Q: What does ML-r2SCAN+U give for the (01-12) face of ScTiO3 (scandium titanium oxide) (R-3, no. 148)?
A: The predicted forbidden gap width at the crystal surface is 1.12 eV.